Estimates from a network trained on simulations for materials that may not exist (not first-principles results):

RhAs on β-Ga2O3 (-201); ML-r2SCAN with HSE06 band edges (remark: this method failed a lab check); electron barrier 1.1 eV